Output of a DFT surrogate

When V and Ge on each other's sites in V2GeO6 (P42/mnm, #136) (charge: 0) is calculated with ML-r²SCAN+U, the formation energy of a close antisite pair is 0.22 eV.
When Cr and Te on each other's sites in Cr3Te (Pm-3n) (charge: 0) is calculated with ML-DFT (r2SCAN), the formation energy of a close antisite pair is 1.85 eV.
When Si and Hg on each other's sites in HgSrSiO4 (P63, #173) (charge: 0) is calculated with ML-DFT (r2SCAN), the formation energy of a close antisite pair is 3.08 eV.
We ran ML-DFT (r2SCAN) on Sn and Ta on each other's sites in Ta2SnO6 (Cm, #8) (charge: 0) and found that its formation energy of a close antisite pair is 2.64 eV.
When Ir and Pd on each other's sites in PdIr2Mg6 (P-3m1, #164) (charge: 0) is calculated with ML-DFT (r2SCAN), the formation energy of a close antisite pair is 0.09 eV.
When Co and Mg on each other's sites in MgCo2 (P63/mmc) (charge: 0) is calculated with ML-DFT (r2SCAN), the formation energy of a close antisite pair is 1.11 eV.
When Si and V on each other's sites in V4SiCa2 (Cmcm) (charge: 0) is calculated with ML-DFT (r2SCAN), the formation energy of a close antisite pair is 1.41 eV.
When Ir and Mg on each other's sites in IrMgO3 (Pnma, #62) (charge: 0) is calculated with ML-DFT (r2SCAN), the formation energy of a close antisite pair is 1.53 eV.
We ran ML-DFT (r2SCAN) on Pt and Ni on each other's sites in Pt8Ir3NiZn16 (R-3m, #166) (charge: 0) and found that its formation energy of a close antisite pair is -0.10 eV.
We ran ML-DFT (r2SCAN) on S and Se on each other's sites in Cu2SeS (P-4m2) (charge: 0) and found that its formation energy of a close antisite pair is 0.09 eV.
We ran ML-DFT (r2SCAN) on Pd and Zn on each other's sites in Zn5Pd6Y (Cmmm, #65) (charge: 0) and found that its formation energy of a close antisite pair is 0.67 eV.
When Ru and Ba on each other's sites in Ru3Ag2BaO10 (Pnma, #62) (charge: 0) is calculated with ML-DFT (r2SCAN), the formation energy of a close antisite pair is 5.14 eV.
We ran ML-DFT (r2SCAN) on Cr and Zr on each other's sites in Cr5ZrP3 (P21/m, #11) (charge: 0) and found that its formation energy of a close antisite pair is 1.98 eV.
We ran ML-DFT (r2SCAN) on Ir and Ni on each other's sites in IrNiScSi2 (I-4m2, #119) (charge: 0) and found that its formation energy of a close antisite pair is 0.06 eV.
We ran ML-DFT (r2SCAN) on Al and Mn on each other's sites in Al3Mn5 (Cmmm, #65) (charge: 0) and found that its formation energy of a close antisite pair is 0.09 eV.
When Cs and O on each other's sites in RuCs2O3 (P-62c, #190) (charge: 0) is calculated with ML-r²SCAN+rVV10, the formation energy of a close antisite pair is 4.27 eV.